# Output of a DFT surrogate for possibly hypothetical materials

formula & space group & system & theory & remark & result \\
\hline
Er6SnGe28Pd36 & P-4m2 & - & ML-r2SCAN & - & rigidity modulus 39 GPa \\
C20H20N2O8 & P41212, No. 92 & - & ML-r2SCAN+rVV10 & - & electron effective mass m* 10 mₑ \\
amorphous Fe–Sc (84 at.% Fe and 16 at.% Sc) & - & - & ML-r2SCAN & a learned potential made the glass & mass per unit volume 6.6 g/cm3 \\
Co3Hf on amorphous ZrO2 & - & - & ML-r2SCAN & a learned potential made the glass; this method failed a lab check & effective metal work function 4.0 eV \\
(001) BrH4CoAsO4·H2O surface & Pmn21, No. 31 & from the bulk band edges & ML-HSE06 & - & E_vac − E_VBM 7.1 eV \\
Ba3AlO3NH2 & Pnma, No. 62 & - & ML-HSE06 & - & estimated E_g 4.7 eV \\
Pd17Se15 & Pm-3m & (110) surface & ML-r2SCAN & - & DFT-r2SCAN OH adsorption energy 0.4 eV \\
BaSbO3 & Fm-3m, No. 225 & neutral vacancy on the O sublattice (VO), O-rich & ML-r2SCAN & - & defect formation energy 3.0 eV \\
Ca3SeS2 & Immm, No. 71 & - & ML-r2SCAN & - & bulk elastic modulus 58 GPa \\
(001) NaSr2AcS4 surface & P2/m, No. 10 & from the bulk band edges & ML-r2SCAN & - & E_vac − E_VBM 4.3 eV \\
Pa2NbO6 & R3m, No. 160 & - & ML-r2SCAN+D4 & - & rigidity modulus 76 GPa \\
MgPd2In4 & P4/mmm & - & ML-r2SCAN & - & estimated E_g 0.0 eV \\
CeMoN3 & Pnma & - & ML-r2SCAN & - & bulk elastic modulus 219 GPa \\
Cs9In5Si7O26 & P1 & - & ML-r2SCAN0 & - & static relative permittivity 7 \\
amorphous W–Al–Mo–B (36 at.% W, 22 at.% Al, 21 at.% Mo and 21 at.% B) & - & - & ML-r2SCAN & a learned potential made the glass & mass per unit volume 11.3 g/cm3 \\
amorphous boron aluminum oxide (Al/(B+Al) = 0.34) & - & - & ML-r2SCAN+rVV10 & a learned potential made the glass & Young's modulus of elasticity 56 GPa \\